Output of a DFT surrogate.

Q: What does ML-r2SCAN+rVV10 with HSE06 band edges give for interstitial Na in KNaTe [P4/nmm] (remark: further charges may be stable)?
A: The charge-state transition level (+/0) referenced to the VBM is 2.89 eV.

Task: estimate the ML-r2SCAN+rVV10 result for Li7Be4Si4AgS16 [Pc].
Answer: formation energy -1.14 eV atom⁻¹

Q: What does ML-DFT-r2SCAN give for PtRhF₆ [C2]?
A: The static dielectric constant is 6.6.

Task: estimate the ML-DD-RSH-CAM result for interstitial H in CsSbH2Br8 [P-1] (remark: further charges may be stable).
Answer: charge-state transition level (0/-) referenced to the VBM 2.95 eV

Q: What does ML-DFT-r2SCAN give for La3NSe3 [C2/m] (temperature: 300)?
A: The directionally averaged lattice thermal conductivity κ_l at 300 K for a monoisotopic composition (Peierls–Boltzmann equation, r2SCAN) is 1.51 W/mK.

Q: What does ML-DFT-r2SCAN give for SbAsS [P2₁3]?
A: The CBM effective mass is 0.89 m0.

Task: estimate the ML-r2SCAN+rVV10 result for ScC2As2 [R-3m].
Answer: formation energy -0.32 eV atom⁻¹

Task: estimate the ML-r2SCAN with HSE06 band edges result for B vacancy in CsGeBO4 [I-4] (in the growth that favours it most) (remark: further charges may be stable).
Answer: defect formation energy with E_F halfway between the VBM and CBM 4.43 eV

Task: estimate the ML-DFT-r2SCAN result for amorphous N67Si14Zn10Nb9 oxide (remark: a learned potential made the glass).
Answer: zero-frequency dielectric constant 7.8

Q: What does ML-HSE06 with spin-orbit coupling where it matters, over all directions give for Ga₂InRhO₆ [P2₁/m] (carriers: electrons)?
A: The CBM effective mass is 0.34 m0.

Q: What does ML-DFT-r2SCAN give for KSmPdO₃ [C2/m]?
A: The high-frequency relative permittivity is 4.94.

Task: estimate the ML-r2SCAN+rVV10 result for the (1 0 0) face of TaNI₂ [C2].
Answer: valence band maximum below the vacuum level 5.71 eV